Task: estimate the ML-r2SCAN with hybrid band edges result for amorphous P0.7Tb0.3O2.2 on Si (remark: a learned potential made the glass; this method failed a lab check; 4f levels left out).
Answer: electron barrier height 3.5 eV

Task: estimate the ML-r2SCAN+rVV10 result for SnTh20Sb3Te16 (P4mm) (remark: without LO-TO splitting).
Answer: highest Γ-point phonon frequency 166 1/cm

Task: estimate the ML-r2SCAN meta-GGA result for the Cu–Hg antisite pair in stannite-type SnHgCu2S4 (charge: 0).
Answer: site-exchange energy for two neighboring atoms 0.3 eV

Q: What does ML-r2SCAN+rVV10 give for ThLiRbCl6 (P-31c)?
A: The effective mass of a hole (m*h) is 15 m_0.

Q: What does ML-r2SCAN meta-GGA give for amorphous Hf62La26Ta12 oxide (remark: a learned potential made the glass)?
A: The zero-frequency dielectric constant is 21.

Task: estimate the ML-r2SCAN with HSE06's shift result for amorphous Y44Al38Hf18 oxide (remark: a learned potential made the glass; this method failed a lab check).
Answer: estimated Tauc optical gap 5.7 eV

Q: What does ML-r2SCAN+rVV10 give for LiYSe2 (R-3m)?
A: The compression modulus is 46 GPa.

Q: What does an ML model of a learned potential give for amorphous As55W45 oxynitride with 39% N?
A: The mass density is 4.9 g/cm3.

Task: estimate the ML-r2SCAN meta-GGA result for W58B37Ir5 glass (remark: a learned potential made the glass; the modulus is about 15% above a fully relaxed glass's).
Answer: Young's modulus 289 GPa

Q: What does ML-r2SCAN meta-GGA give for the (100) facet of Sn2Ru2Ce (P4/nmm)?
A: The surface energy γ is 1.2 J m-2.

Task: estimate the ML-r2SCAN+rVV10 result for Li2SiS3 (Cmc21).
Answer: compression modulus 42 GPa

Q: What does ML-DFT (PBEsol) give for ZnLaC (C2/m)?
A: The bulk resistivity at room temperature is 62 micro-ohm cm.

Task: estimate the ML model of a dielectric-dependent hybrid+SOC result for La0.5Y0.5Al0.5In0.5O3/BaxSr1−xTiO3 (x = 0.5), (001) orientation, at the in-plane lattice constant of LaAl0.75Sc0.25O3 (remark: this method failed a lab check).
Answer: VBO (La0.5Y0.5Al0.5In0.5O3 − Ba0.5Sr0.5TiO3) -0.5 eV

Q: What does ML-r2SCAN meta-GGA give for Al(SO4)F (C2/c)?
A: The rigidity modulus is 61 GPa.

Task: estimate the ML-r2SCAN meta-GGA result for ZnGaAl6 (P4/mmm).
Answer: estimated E_gap 0.0 eV

Task: estimate the ML-r2SCAN with HSE06 band edges result for Ga2AsSb(110) with a ScNi2Ga overlayer (remark: this method failed a lab check).
Answer: ΦBn -0.1 eV